Estimates, from a fitted model

For each compound: ML-estimated band gap E_g [eV]; ML-estimated energy of formation [eV per atom]
CaSn$_{0.9}$Pb$_{0.1}$O$_{3}$ | 4.1, -2.54
Cd$_{0.17}$Ga$_{0.83}$Sb$_{0.8}$Te$_{0.2}$ | 0.8, -0.26
YTiAgSe$_{0.4}$S$_{3.6}$ | 1.0, -1.49
AlBa$_{2}$NbO$_{6}$ | 3.8, -3.32
AsBa | 0.71, -1.21
EuAg2SnSe4 | 1.5, -0.80
Cr$_{2}$O$_{11}$S$_{4}$ | 2.8, -1.58
Br$_{3}$Rb (space group Pnma) | 2.5, -1.08